the CuTe/GaN (0001) interface was studied in ML-r2SCAN with HSE06 band edges (remark: this method failed a lab check), where its E$_{c}$ − E$_{F}$ at the interface equals 0.29 eV.
Tl$_{7}$Cs$_{3}$Sb$_{4}$ [P$\bar{3}$m1] was studied in ML-r2SCAN+rVV10, where its B$_{0}$ equals 21.7 GPa.
The (102) surface of ZnNi6Cu3 [P21/m] was studied in ML-DFT-r2SCAN, where its work function equals 4.78 eV.
Within ML-DFT-r2SCAN, CaHg(SO4)2 [C2/m] is found to have an electron effective mass of 0.78 mₑ.
Within ML-r2SCAN+rVV10 with HSE06 band edges, the point defect N$_\text{S}$ in GaS (gallium(II) sulfide) [P$\bar{6}$m2] (remark: further charges may be stable) is found to have an acceptor ionization energy (1−/0) of 0.57 eV.
Within ML-DFT-r2SCAN, Rh$_{6}$PdV$_{2}$Mg$_{3}$Hf$_{2}$ [R3m] is found to have a predicted E$_{g}$ of 0.00 eV.
TaN (10$\bar{1}$0) [P$\bar{6}$m2] covered by AlGa$_{3}$N$_{4}$ (010) [wurtzite (11-20)] was studied in ML-r2SCAN+rVV10 (remark: this method failed a lab check), where its work of separation (WoS) equals 1.51 J m-2.
K2TiOS2 [P-1] was studied in ML-DFT-r2SCAN, where its ion-clamped dielectric constant equals 3.58.
Within ML-DFT-r2SCAN, Ta$_{3}$ScN$_{6}$ [Pmc2$_{1}$] is found to have a B$_{0}$ of 258 GPa.
Within ML-r2SCAN with HSE06 band edges, the point defect H$_\text{i}$ in Ba$_{3}$SiO$_{5}$ (tribarium silicate) [I4/mcm] (under the most favorable growth conditions for the defect) (remark: further charges may be stable) is found to have a formation energy (E$_{F}$ = E$_{g}$/2) of 1.07 eV.
Ba$_{0.5}$Pb$_{0.5}$Hf$_{0.75}$Ti$_{0.25}$O$_{3}$/LaScO$_{3}$, pseudomorphic on SrTiO$_{3}$(001) was studied in an ML model of a dielectric-dependent hybrid+SOC (remark: this method failed a lab check), where its valence band discontinuity ΔE$_{v}$ (positive if higher in Ba$_{0.5}$Pb$_{0.5}$Hf$_{0.75}$Ti$_{0.25}$O$_{3}$) equals 0.65 eV.
Within ML-HSE06+SOC, GaAs/Al$_{0.875}$Ga$_{0.125}$P$_{0.625}$Sb$_{0.375}$, pseudomorphic on GaAs(001) (remark: this method failed a lab check) is found to have a valence band discontinuity ΔE$_{v}$ (positive if higher in GaAs) of 0.02 eV.
Hf$_{2}$RbN$_{3}$ [I4/mmm] was studied in ML-DFT-r2SCAN, where its average linear thermal expansion coefficient at 300 K equals 5.8 10⁻⁶/K.
The point defect Se$_\text{Hg}$ in HgBe$_{3}$Se$_{4}$ [P$\bar{4}$3m] (under the most favorable growth conditions for the defect) was studied in ML-r2SCAN+rVV10 with HSE06 band edges (remark: further charges may be stable), where its formation energy (E$_{F}$ = E$_{g}$/2) equals 1.73 eV.
BiAu$_{2}$CaP [P2$_{1}$/m] was studied in ML-r2SCAN+rVV10, where its modulus of elasticity in shear equals 19.9 GPa.
Nb$_{4}$Mn$_{3}$TaN$_{8}$(10$\bar{1}$0) [P6$_{3}$/mmc] was studied in ML-DFT-r2SCAN, where its work function equals 4.16 eV.